Machine-learning estimates, not calculations

Formula, Theory, Remark, Separation work [J/m²]
Cmcm ZrSi(111) on I-42d CuAlSe2(103), ML-predicted r2SCAN+rVV10, this method failed a lab check: work of separation, 1.5